Approximate values: calculated results with some random noise added.

For LaOCl on YOI, the approximate r²SCAN+rVV10 with HSE06 band edges conduction-band offset (LaOCl minus YOI) is 0.24 eV.
Question: For monolayer ZrSSe stacked on monolayer WSi2N4, what is the conduction-band offset (ZrSSe minus WSi2N4) in approximate r²SCAN+rVV10 with HSE06 band edges? Answer: about -1.81 eV.
With approximate r²SCAN+rVV10 with HSE06 band edges, the conduction-band offset (WSeS minus ZrS2) for WSeS on ZrS2 is about 1.1 eV.
Turning to ZrNBr on phosphorene, the approximate r²SCAN+rVV10 with HSE06 band edges conduction-band offset (ZrNBr minus phosphorene) amounts to -0.30 eV.
